Estimates, from a fitted model

compound | ML-estimated formation enthalpy per atom [eV/atom]
Cs2RbLaCl6, -2.4
B5Cd4, 0.03
WTeO4, -1.7
BiSeCl (bismuth selenochloride), -0.67
NaN, -0.09
C4F6Mg, -1.8
K2TlS2 (I4/mmm), -1.0
Sc3Ge5, -0.70
Y2TeO5 (C2/c), -3.0
Ce3InFeO7, -3.1
Ni2FeGa, -0.26
Zr2FeIr, -0.59
Mg5Pb3, -0.14
InN2 (P42/mnm), 0.30
BAsF6, -2.5
EuRb2F5, -3.5